Neural-network predictions for possibly hypothetical materials

Task: estimate the ML-r2SCAN+rVV10 with HSE06 band edges result for the trigonal Si3N4(10-10)/monoclinic In2Ge2O7(110) interface.
Answer: barrier height for electrons going from In2Ge2O7 to Si3N4 4.46 eV